Neural-network predictions for possibly hypothetical materials (not simulated directly):

BCSc [P$\bar{6}$m2] | ML-GGA-PBEsol | bulk modulus B: 215 GPa
CdSe$_3$Zn$_2$ [P2$_1$] | ML-r2SCAN+rVV10 | bulk modulus B: 62 GPa
GaO$_4$ScZn [R3m] | ML-r2SCAN+rVV10 | bulk modulus B: 188 GPa
C$_4$Pt$_3$Ti [R$\bar{3}$m] | ML-r²SCAN | bulk modulus B: 268 GPa